Estimates for ideal, clean interfaces

{"formula": "HfO₂(100) (P4₂/nmc)/SiO₂(100) (P4₁2₁2)", "xc": "estimated r²SCAN+rVV10", "W_sep [J m-2]": 3}
{"formula": "I4/mmm In(001) on P63/mmc Zr(10-10)", "xc": "estimated r²SCAN+rVV10", "W_sep [J m-2]": 2.5}
{"formula": "Re(0001) on CaO(001) (rock salt structure)", "xc": "estimated r²SCAN+rVV10", "remark": "this method failed a lab check: a work of adhesion's change between two substrates", "W_sep [J m-2]": 1.1}
{"formula": "P4/mmm TiAl(101) on Fm-3m CaS(100)", "xc": "estimated r²SCAN+rVV10", "remark": "this method failed a lab check: work of separation", "W_sep [J m-2]": 0.9}
{"formula": "Ni₃C(11-23) (R-3c)/NdCd(100) (Pm-3m)", "xc": "estimated r²SCAN+rVV10", "W_sep [J m-2]": 3.8}
{"formula": "P42/nmc HfO2(100) on I-43d Bi4Si3O12(110)", "xc": "estimated r²SCAN+rVV10", "W_sep [J m-2]": 1.4}
{"formula": "interface between Sn(100) and MoO₃(100)", "xc": "estimated r²SCAN+rVV10", "remark": "this method failed a lab check: a work of adhesion's change between two substrates", "W_sep [J m-2]": 0.6}
{"formula": "Pm-3m YPt3(100) on P63/mmc V2AlC(0001)", "xc": "estimated r²SCAN+rVV10", "W_sep [J m-2]": 5.3}
{"formula": "Pnma LaScO3(001) on C2/m Ga2O3(100)", "xc": "estimated r²SCAN+rVV10", "W_sep [J m-2]": 1.1}
{"formula": "V₃Sb(111) (Pm-3n)/Al₅C₃N(0001) (P6₃/mmc)", "xc": "estimated r²SCAN+rVV10", "remark": "this method failed a lab check: work of separation", "W_sep [J m-2]": 2.6}
{"formula": "PdCu₃(100) (Pm-3m)/NbFeSb(100) (F-43m)", "xc": "estimated r²SCAN+rVV10", "remark": "this method failed a lab check: work of separation", "W_sep [J m-2]": 3.1}
{"formula": "CsPbBr₃(010) (Pnma)/Ba₂SnO₄(001) (I4/mmm)", "xc": "estimated r²SCAN+rVV10", "W_sep [J m-2]": 0.7}